Machine-learning estimates, not calculations

- TiO2 [P42/mnm], Ta migration by the interstitial mechanism, rutile, charge +2: ML-estimated DFT (r2SCAN) migration barrier 1.83 eV
- β-Si3N4, substitutional gallium impurity at the silicon site neighboring a substitutional antimony impurity at the silicon site: ML-predicted hybrid DFT (HSE06) pair binding energy (> 0 is attractive) for neutral pair from neutral constituents 4.23 eV
- Si, substitutional oxygen impurity neighboring oxygen at an interstitial site: surrogate hybrid DFT (HSE06) (remark: shallow levels aren't counted) (+2/+1) defect level above the top of the valence band 0.16 eV
- AlN, substitutional magnesium impurity at the aluminum site neighboring chromium at an interstitial site: surrogate hybrid DFT (HSE06) pair binding energy (> 0 is attractive) for Mg_Al^{0} + Cr_i^{+2} → (Mg_Al-Cr_i)^{+2} 1.73 eV